Output of a DFT surrogate for materials that may not exist.

Crystal, Symmetry, Case, Functional, Remark, Result
a-SiO2/a-HfO2 (oxide layer: 75% Ho + 25% Dy), -, -, ML-r2SCAN, a learned potential made the glass; this method failed a lab check; the HfO2 is largely crystalline, threshold-voltage change (ΔVTH) -0.352 V
indium rhodium oxide (InRhO3), R-3, -, ML-r2SCAN and HSE06, -, ε(0) 11.5
"In0.3125Ga0.6875As0.3125Sb0.6875/AlAs1−xSbx (x = 0.375) heterojunction, (001) orientation, at the in-plane lattice constant of Al0.8125Ga0.1875Sb", -, -, ML-HSE06+SOC, this method failed a lab check, conduction band discontinuity ΔEc (positive if higher in AlAs0.625Sb0.375) 0.48 eV
tantalum vanadium oxide (TaVO5), P2_12_12_1, -, ML-r2SCAN, -, r2SCAN high-frequency relative permittivity 4.36
gallium aluminum oxide (Ga7AlO12), P-1, "(0 1 -1) facet, from the bulk band edges", ML-r2SCAN, -, valence band maximum below the vacuum level 7.87 eV
SnZnAsP, Cc, -, ML-r2SCAN, without LO-TO splitting, highest optical phonon frequency at Γ 334 cm⁻¹
Y2RuIrIn intermetallic, Imm2, -, ML-r2SCAN, -, predicted energy band gap 0.00 eV
MgInB2O6, R-3, -, ML-r2SCAN, -, bulk modulus 139 GPa
bismuth barium fluoride (BiBaF5), P2_1/c, -, ML-r2SCAN, -, predicted energy band gap 5.53 eV
amorphous Ti59La31Al10 oxynitride with 60% N, -, -, ML-r2SCAN+rVV10, a learned potential made the glass, Young's modulus (Y) 120 GPa
amorphous (Al2O3)0.585(ZrO2)0.305(Ta2O5)0.059(Y2O3)0.051, -, -, ML-r2SCAN, a learned potential made the glass, static relative permittivity 12.6
amorphous Ga58In6Ge36, -, -, ML-r2SCAN, a learned potential made the glass, static relative permittivity 22.5
amorphous B56Pt31Li13 oxide, -, -, ML-r2SCAN+rVV10, a learned potential made the glass, formation energy per atom -2.03 eV/atom
"crystalline Hf3TaN4 on top of alumina, interfacial oxygen 4.5 nm⁻²", -, -, ML-r2SCAN, a learned potential made the glass, unrelaxed Wad 4.70 J m⁻²
wadeite (ZrK2Si3O9), -, Re_Zr, ML-DD-RSH-CAM, further charges may be stable, (0/+1) CTL above the VBM 4.21 eV
Mg4GeSe6(0 1 0) surface, Cc, -, ML-r2SCAN, -, valence band maximum below the vacuum level 6.00 eV